Estimates from a network trained on simulations for real and hypothetical materials.

| compound | space group | case | method | remark | result |
|---|---|---|---|---|---|
| orthorhombic ZnSiN2 | Pna21 | C-on-N substitution | ML-r²SCAN with HSE06 band edges | further charges may be stable | (+1/0) defect level above the top of the valence band 0.8 eV |
| Sc3CoC4 on InGaP2(110) | - | - | ML-r²SCAN with HSE06 band edges | this method failed a lab check | Schottky barrier height for electrons 0.7 eV |
| amorphous Hf85Si8Nb7 oxide | - | - | ML-r²SCAN+rVV10 | a learned potential made the glass | mass density ρm 8.5 g/cm^3 |
| LiIrF6 | R-3 | (01-12) surface | ML-r2SCAN meta-GGA | - | surface energy 0.2 J/m² |
| cubic Tl2CO4 | Fd-3m | - | ML-HSE06 hybrid DFT | - | predicted energy gap 3.0 eV |
| orthorhombic Bi2O3 | Pccn | (0 0 1) slab | ML-r2SCAN meta-GGA | - | VBM depth below vacuum 5.4 eV |
| trigonal Ag2SrLiSb2 | P-3m1 | - | ML-r2SCAN meta-GGA | - | electrical resistivity at 300 K 30 μΩ-cm |
| Ta3Fe17As2W | Fmmm | - | ML-r2SCAN meta-GGA | - | E_f 0.0 eV/atom |
| tetragonal Cu2Ni7 | I4/mmm | (1 0 1) slab | ML-r2SCAN meta-GGA | - | work function 4.6 eV |
| Si3Ge–a-Tb2O3 interface | - | - | ML-r²SCAN with hybrid band edges | a learned potential made the glass; this method failed a lab check; 4f levels left out | conduction band offset (insulator relative to the semiconductor) 1.7 eV |
| Y2GeO5(20-1) [C2/c]/Cu2HgGeS4(110) [I-42m] interface, coincidence cell 3 | - | - | ML-r²SCAN+rVV10 with HSE06 band edges | - | valence band offset (film relative to the substrate) -2.3 eV |
| orthorhombic Cu16ZnSr7O24 | Pmmm | - | ML-r²SCAN+U | - | bulk modulus B 112 GPa |
| rhombohedral ScLu3S6 | R3 | Zr-on-Lu substitution | an ML model of the study of a defect (r²SCAN, against HSE06's band edges) | further charges may be stable | E_f(defect) at EF = (EV + EC)/2 for the most favorable chemical potentials -0.4 eV |
| triclinic Ca4Si3TiO12 | P-1 | Si vacancy, growth conditions most conducive to defect formation | ML-r²SCAN with HSE06 band edges | further charges may be stable | midgap formation energy 4.6 eV |
| YLuRu4O8 | Pm | - | ML-r2SCAN meta-GGA | - | E_f -1.9 eV/atom |
| triclinic TaPrNaKO5 | P-1 | - | ML-PBEsol+U | without LO-TO splitting | highest phonon wavenumber at q = 0 (without LO–TO splitting) 795 cm⁻¹ |